Formula & Symmetry & Case & Method & Remark & Result \\
\hline
BaAgN (barium silver nitride) & No. 194 & - & ML-r2SCAN+rVV10 & without LO-TO splitting & highest-frequency Γ mode without LO–TO splitting 449 cm-1 \\
amorphous SiO2/HfO2 with an oxide layer of 75% Ag and 25% Na & - & - & ML-DFT-r2SCAN & a learned potential made the glass; this method failed a lab check; the HfO2 is largely crystalline & change in threshold voltage -1.137 V \\
CsAuNpTe₃ (cesium gold neptunium telluride) & No. 63 & (110) face & ML-r2SCAN+rVV10 & - & IP 3.65 eV \\
La₂GeSi & No. 26 & - & ML-DFT-PBEsol & - & resistivity ρ at 300 K 63 uOhm cm \\
SrGd4Mg3O12 & P21/c & - & ML-DFT-r2SCAN & - & α_V/3 at room temperature 9.7 ppm/°C \\
IrGa on a Ge(111) substrate & - & - & ML-DFT-r2SCAN & - & interface energy 0.51 J/m² \\
Ag₆Ni₄Sc₂₀Y₂Ca₃ & No. 129 & (102) face & an ML model of the study of adsorption in HSE06 (starting from r2SCAN's structures) & - & CO adsorption energy (HSE06) -3.37 eV \\
Ge₅SeS₄ & No. 160 & - & ML-DFT-r2SCAN & without LO-TO splitting & highest-frequency Γ mode without LO–TO splitting 309 cm-1 \\
β-V₂Mg₂O₇ & - & F_O, Δμ at the growth limit of lowest defect ΔH_f & ML-r2SCAN with HSE06 band edges & further charges may be stable & defect formation energy at mid-gap -0.13 eV \\
La₂ZrTe₅ (lanthanum zirconium telluride) & No. 62 & (001) face & ML-r2SCAN+rVV10 & - & IP 5.20 eV \\
ZnSe0.6875Te0.3125/In0.5Ga0.5As on InP(001) & - & - & ML-HSE06 + SOC & this method failed a lab check & conduction band offset of In₀.₅Ga₀.₅As with respect to ZnSe₀.₆₈₇₅Te₀.₃₁₂₅ -0.70 eV \\
ZnGeP₂(100)/CaF₂(110) heterointerface & - & - & ML-r2SCAN+rVV10 with HSE06 band edges & - & valence band offset of ZnGeP₂ with respect to CaF₂ 4.58 eV \\
Nb₂Fe₂Nd₅Si₂N₇ & No. 139 & (001) face & ML-DFT-r2SCAN & - & E_surf 1.11 J/m² \\
Fe3Sb2O4Cl4 & Cmce & - & ML-DFT-HSE06 & - & high-frequency dielectric constant 3.87 \\
PbZrO₃/BaTiO₃ on SrTiO₃(001) & - & - & an ML model of a dielectric-dependent hybrid + SOC & this method failed a lab check & conduction band offset of BaTiO₃ with respect to PbZrO₃ -0.60 eV \\
YIn2GaS6 & C2/c & - & ML-r2SCAN+rVV10 & - & effective mass of a hole (m*_h) 1.37 m₀ \\